non-crystalline Hf52S19Sb29 by ML-r2SCAN+rVV10 (remark: a learned potential made the glass) => density (d) 10.2 g cm⁻³
Ba4Al6WO16 (space group I-4m2) by ML-DFT-HSE06 => predicted bandgap energy 5.5 eV
Ni(001)/In2O3(0001) (corundum type) interface by ML-r2SCAN+rVV10 with HSE06 band edges => n-SBH -0.4 eV
Ta9Al12Si4W2 (space group Fm-3m) by ML-DFT-r2SCAN => shear modulus μ 100 GPa
Na3LaB2P2O11 (space group P21/c) by ML-DFT-r2SCAN => electron effective mass m* 16 m0
Fr2Pt3O8(201) (space group C2/m) by ML-DFT-r2SCAN => vacuum work function 4.6 eV
La2Ti2Te7 (space group C2/m), interstitial Te, in the growth that favours it most by ML-r2SCAN with HSE06 band edges (remark: further charges may be stable) => midgap formation energy 0.8 eV
Al2Ge4AsN (space group Fmm2) by ML-DFT-r2SCAN => bulk modulus K 83 GPa
ordered Rb1.5K0.5AuSb (space group Pm) by ML-r2SCAN+rVV10 => effective hole mass 2.4 m0
Cu(111) on TiSi(210) (FeB structure) by ML-r2SCAN+rVV10 (remark: this method failed a lab check) => work of separation 3.0 J/m²
Cs2NaAsO3 (space group P21/m), temperature: 300 by ML-DFT-r2SCAN => lattice contribution to the thermal conductivity at 300 K (directional average, single isotope per element, r2SCAN + BTE) 0.9 W/(m K)
ordered Hf0.75Zr0.25O2 (space group P1), Br-for-O substitution by ML-DFT-HSE06 (remark: further charges may be stable) => (0/+1) thermodynamic transition level above the valence band edge 5.0 eV
Ca2AgO3 (space group P-1) by ML-DFT-r2SCAN (remark: without LO-TO splitting) => highest optical phonon frequency at Γ 523 cm-1
Mn2MoO5 (space group P2_1/c), Mn–Mo antisite pair, charge: 0 by ML-r2SCAN+rVV10 => close anti-site pair energy 2.5 eV
InAs–Zn0.75Cd0.25S0.8125Te0.1875 heterointerface, coherently strained to (001)-oriented ZnTe by ML-HSE06+SOC (remark: this method failed a lab check) => CBO (second layer − the first layer) 0.7 eV
VAu2 on top of AlP(001) by ML-DFT-r2SCAN => interfacial energy per unit area (γ_int) 0.8 J/m²
Ba6Pt2Pd (space group P-1) by ML-DFT-r2SCAN => shear modulus μ 8 GPa
Y6Ru5In (space group Cmmm), neutral Y vacancy, Y-rich by ML-DFT-r2SCAN => formation energy 3.3 eV
CaBe3CoN5 (space group C2/m), Gd-for-Ca substitution by an ML model of the study of a defect (r2SCAN, against HSE06's band edges, with one trapped carrier's self-interaction removed) (remark: further charges may be stable) => mid-gap defect formation energy in the most favourable chemical-potential limit -0.2 eV
TaCaP (space group P-62m) by ML-DFT-r2SCAN => bulk modulus K 103 GPa
ScHf7 (space group Immm) by ML-DFT-r2SCAN => predicted bandgap energy 0.0 eV
ScIrCuAl(100) (space group F-43m) by ML-DFT-r2SCAN => surface energy σ 1.9 J/m²
Mg3Sc4N8 (space group R-3m), neutral N monovacancy, μ_N at the N-rich limit by ML-DFT-r2SCAN => formation energy -0.6 eV
AlAs0.1875P0.3125Sb0.5–InGaAs (56.25% In) heterointerface, coherently strained to (001)-oriented In0.5625Ga0.4375As by ML-HSE06+SOC (remark: this method failed a lab check) => VBO (first layer − the second layer) -0.1 eV